Formula  Space group  Case  Method  Remark  VBM depth below vacuum [eV]
Cu5V2O8  P21/c  (102) surface  ML-r2SCAN  -  5.42
Tl2CdGeTe4  I-42m  (001) surface  ML-r2SCAN  -  4.69
DySiSe3  P21/c  (011) surface  ML-r²SCAN+rVV10  4f levels left out  5.66
Ta2O5  Pnma, No. 62  (010) surface  ML-r²SCAN+D4  -  7.63
Hf3N4  P63/m  (21-30) surface  ML-r2SCAN  -  4.92
HgBaO2  Pca21, No. 29  (140) surface  ML-r²SCAN+rVV10  -  4.42
TaBa5N5  Pbcm, No. 57  (100) surface  ML-r2SCAN  -  1.65
Sr2H3Br  P-3m1, No. 164  (10-11) surface  ML-r²SCAN+rVV10  -  4.20
GdI3  P1, No. 1  (01-1) surface  ML-r²SCAN+rVV10  -  6.78
SnTi3O7  P21, No. 4  (110) surface  ML-r2SCAN  -  6.05
YTeO3  Pnma, No. 62  (110) surface  ML-r²SCAN+rVV10  -  4.78
KPrPdO3  C2/m  (40-3) surface  ML-r²SCAN+rVV10  4f levels left out  3.95
Ca3Sr2Hf2N6  C2/c  (100) surface  ML-r2SCAN  -  2.42
V2Ir2O8(OH)2·H2O  P21212, No. 18  (001) surface  ML-r²SCAN+U+rVV10  -  6.42
AlLa3O6  Cmc21, No. 36  (110) surface  ML-r2SCAN  -  4.79
BiSi2Se6  P21  (001) surface  ML-r²SCAN+rVV10  -  5.75